amorphous Mg45Sb45Al10 oxide by ML-r2SCAN meta-GGA (remark: a learned potential made the glass) => predicted gap with tail states 2.95 eV
amorphous Te0.65Se0.2As0.15 by ML-r2SCAN+D3 (remark: a learned potential made the glass) => predicted gap without tail states 0.99 eV